Surrogate-model predictions

[ML-r2SCAN+rVV10] AgMg(110)/MgF2(110) stack (remark: this method failed a lab check: a work of adhesion's change between two substrates): work of separation = 0.61 J m-2
[ML-r2SCAN+rVV10] Ce(001) on TiO2(101) (anatase structure) (remark: this method failed a lab check: a work of adhesion's change between two substrates): work of separation = 2.36 J m-2
[ML-r2SCAN+rVV10] tetragonal Ta2Si(112) deposited on cubic HgF2(111) (remark: this method failed a lab check: work of separation): work of separation = 3.52 J m-2
[ML-r2SCAN+rVV10] Be(0001)/LiYF4(112) stack (remark: this method failed a lab check: a work of adhesion's change between two substrates): work of separation = 0.61 J m-2
[ML-r2SCAN+rVV10] orthorhombic ZrSi2(021) deposited on cubic V(111): work of separation = 4.5 J m-2
[ML-r2SCAN+rVV10] cubic Ta3Al2C(110) deposited on cubic HfO2(110) (remark: this method failed a lab check: work of separation): work of separation = 2.42 J m-2
[ML-r2SCAN+rVV10] cubic ScAl3(111) deposited on rhombohedral Bi(0001): work of separation = 0.81 J m-2
[ML-r2SCAN+rVV10] P63/mmc Ti(10-10) on Ccce AuSn4(001): work of separation = 3.24 J m-2
[ML-r2SCAN+rVV10] tetragonal TeO2(100) deposited on orthorhombic BaGeO3(001): work of separation = 0.67 J m-2
[ML-r2SCAN+rVV10] hexagonal Hf5Ge3(10-10) deposited on tetragonal Ta2B(101): work of separation = 5.19 J m-2
[ML-r2SCAN+rVV10] cubic LuN(100) deposited on tetragonal SnO2(110): work of separation = 1.54 J m-2
[ML-r2SCAN+rVV10] Pnnm Bi2O2S(011) on I4/mcm SrS2(100): work of separation = 0.68 J m-2
[ML-r2SCAN+rVV10] cubic CsH(100) deposited on cubic RbCl(100): work of separation = 0.32 J m-2
[ML-r2SCAN+rVV10] R-3m Ge4As2Te7(0001) on I4/mmm Ba2PbO4(112): work of separation = 0.51 J m-2
[ML-r2SCAN+rVV10] cubic Bi12SiO20(110) deposited on cubic Cs2PtCl6(110): work of separation = 0.27 J m-2
[ML-r2SCAN+rVV10] rhombohedral RbHoO2(10-14) deposited on orthorhombic AlTaO4(010): work of separation = 1.18 J m-2
[ML-r2SCAN+rVV10] Pm-3m YPd3(100) on Fd-3m Co3O4(100) (remark: this method failed a lab check: work of separation): work of separation = 4.44 J m-2
[ML-r2SCAN+rVV10] SnSe(010) [Cmcm] deposited on cubic MgS(100): work of separation = 0.4 J m-2
[ML-r2SCAN+rVV10] cubic YPd3(111) deposited on hexagonal Ru(0001): work of separation = 3.7 J m-2
[ML-r2SCAN+rVV10] cubic Nb(100) deposited on orthorhombic Ru4Si3(001): work of separation = 4.59 J m-2
[ML-r2SCAN+rVV10] cubic Na(100) deposited on tetragonal Cu2CdGeSe4(001) (remark: this method failed a lab check: work of separation): work of separation = 1.82 J m-2
[ML-r2SCAN+rVV10] P63/mmc Os(10-11) on R-3 Mo3Te4(10-11): work of separation = 2.35 J m-2
[ML-r2SCAN+rVV10] cubic CuS2(110) deposited on cubic InP(100) (remark: this method failed a lab check: work of separation): work of separation = 1.25 J m-2
[ML-r2SCAN+rVV10] R-3m PtCoO2(11-20) on Pm-3m CoGa(110): work of separation = 2.54 J m-2
[ML-r2SCAN+rVV10] hexagonal Ti(0001) deposited on cubic Co2FeAl(110): work of separation = 4.88 J m-2
[ML-r2SCAN+rVV10] GaSe(0001) [P6_3/mmc] deposited on monoclinic Y2GeO5(20-1): work of separation = 0.37 J m-2
[ML-r2SCAN+rVV10] cubic MgSc2S4(110) deposited on rhombohedral LaAlO3(11-20): work of separation = 1.51 J m-2
[ML-r2SCAN+rVV10] cubic LiZn(111) deposited on cubic Pt(111): work of separation = 3.26 J m-2
[ML-r2SCAN+rVV10] hexagonal Be(10-11) deposited on cubic LaMg2(110): work of separation = 2.23 J m-2
[ML-r2SCAN+rVV10] P-3m1 Ni2In3(10-10) on Fm-3m Pd(100): work of separation = 3.59 J m-2
[ML-r2SCAN+rVV10] cubic AuZn(100) deposited on tetragonal Ta3B2(100): work of separation = 3.8 J m-2
[ML-r2SCAN+rVV10] tetragonal TbVO4(110) deposited on rhombohedral Ba3Nb2O8(0001): work of separation = 0.76 J m-2